## yttrium nitride (YN) (space group R3m), substitutional silicon impurity at the nitrogen site (SiN), optimal growth conditions for forming the defect
ML-r2SCAN with HSE06 band edges results
remark: further charges may be stable
formation energy with the Fermi level at midgap: 3.85 eV

## Cu₂Al₂O₅ (space group C2/c)
ML-DFT-HSE06 results
predicted band gap: 3.36 eV

## ZrNbCN (space group R3m)
ML-DFT-r2SCAN results
predicted band gap: 0.00 eV

## monoclinic Pt₅Se₄ (001) contact to monoclinic lutetium niobate (221̄)
ML-r2SCAN+rVV10 with HSE06 band edges results
remark: this method failed a lab check
n-type Schottky barrier height: 2.09 eV

## SnSb₂O₆ (space group C2/c), oxygen vacancy (VO)
ML-DD-RSH-CAM results
remark: further charges may be stable
(0/+) thermodynamic transition level above the valence band edge: 1.51 eV

## amorphous SiMgSrOxNy (Si:Mg:Sr = 85:8:7, O:N = 86:14)
ML-DFT-r2SCAN results
remark: a learned potential made the glass
predicted band gap including tail states: 3.83 eV

## rhodium (001) coating on thorium dioxide (110) (fluorite type)
ML-r2SCAN+rVV10 results
remark: this method failed a lab check
ideal work of separation: 1.62 J m-2

## amorphous Ge₅₁Sb₂₇Te₂₂
ML-r2SCAN+rVV10 results
remark: a learned potential made the glass
ρ: 5.64 g/cm³

## gadolinium titanium niobate (GdTiNbO₆) (space group Pna2₁), oxygen vacancy (VO)
ML-r2SCAN with HSE06 band edges results
remark: further charges may be stable
(-/0) thermodynamic transition level above the valence band edge: 4.16 eV

## amorphous Si₀.₄₇Ca₀.₃₃Hf₀.₂O₁.₆₇
ML-r2SCAN with HSE06's shift results
remark: a learned potential made the glass; this method failed a lab check
predicted Tauc gap: 6.20 eV

## platinum (001) coating on palladium silicide (0001) (Fe2P type)
ML-r2SCAN+rVV10 results
remark: this method failed a lab check
ideal work of separation: 3.79 J m-2

## RhTiSbO₆ (space group P312)
ML-DFT-r2SCAN results
average lattice thermal conductivity κL at 300 K without isotope scattering (Boltzmann transport equation, r2SCAN): 18.6 W/(m K)